Calculated results with some random noise added

approximate HSE06 run on rutile GeO2 (space group P42/mnm), Sb on Ge's site next to a vacancy of O finished: binding energy in the neutral charge state = 1.67 eV
approximate HSE06 run on diamond, Si at a C site next to a Si_C substitution finished: binding energy (positive if they attract) (Si_C(0) + Si_C(0) → Si_C–Si_C(0)) = -2.79 eV
approximate HSE06 run on monoclinic HfO2 (space group P21/c), C-on-O substitution immediately neighbouring a single O vacancy finished: E_B (neutral) = 3.98 eV
approximate HSE06 run on bixbyite Sc2O3, F on O's site next to N on O's site finished: binding energy (positive if they attract) (F_O(+1) + N_O(+1) → F_O–N_O(+2)) = -0.13 eV
approximate HSE06 run on wurtzite AlN, nearest-neighbor pair of a magnesium atom occupying an aluminum site and a lithium atom occupying an aluminum site finished: pair binding energy at total charge -1 = 0.59 eV
approximate HSE06 run on zinc-blende GaAs, Ga_As-Ga_As pair finished: energy lowering upon pairing, Ga_As(0) + Ga_As(0) → Ga_As–Ga_As(0) = 0.41 eV
approximate HSE06 run on germanium, As_Ge substitutional defect adjacent to a vacant Ge site finished: energy gain upon As_Ge(+1) + v_Ge(-1) → As_Ge–v_Ge(0) = 1.02 eV
approximate HSE06 run on diamond cubic Si (space group Fd-3m), nearest-neighbor pair of Zn substituting for Si and Ge replacing a Si atom finished: binding energy, neutral complex from neutral partners = -0.06 eV
approximate HSE06 run on α-quartz SiO2, complex of C at an O site and S substituting for O (remark: C_O–S_O(-1) has rearranged away from the named sites) finished: transition level above valence band (0/-1) = 4.9 eV
approximate HSE06 run on bixbyite In2O3 (space group Ia-3), substitutional Ge on the In site in the first coordination shell of Si occupying one In site finished: binding energy for all-neutral constituents = 0.65 eV
approximate HSE06 run on β-Si3N4 (space group P63/m), C on Si's site next to interstitial O (remark: C_Si–O_i(+2) can rearrange into a lower defect; C_Si–O_i(0) can rearrange into a lower defect; C_Si–O_i can rearrange into a lower defect; the host may rearrange around C_Si–O_i(+2)) finished: E(+2/0) − E_VBM = 0.01 eV
approximate HSE06 run on beta-Ga2O3 (space group C2/m), Mg on Ga's site next to Zn on Ga's site finished: neutral binding energy = 0.77 eV
approximate HSE06 run on MgO (space group Fm-3m), B_Mg substitution next to Ga on the Mg site finished: neutral-state association energy = 1.62 eV
approximate HSE06 run on cubic Y2O3 (space group Ia-3), H interstitial beside a V_Y vacancy (remark: the host may rearrange around v_Y–H_i(+1)) finished: transition level above valence band (+1/-2) = 1.28 eV
approximate HSE06 run on monoclinic ZrO2 (space group P21/c), first-neighbour pair formed by a single Cl atom replacing O and Mg on the Zr sublattice finished: transition level for -1/-2 relative to the VBM = 5.59 eV
approximate HSE06 run on wurtzite GaN (space group P63mc), Sc at a Ga site beside Li substituting for Ga finished: pair binding energy (Li_Ga(-1) + Sc_Ga(0) → Li_Ga–Sc_Ga(-1)) = 0.03 eV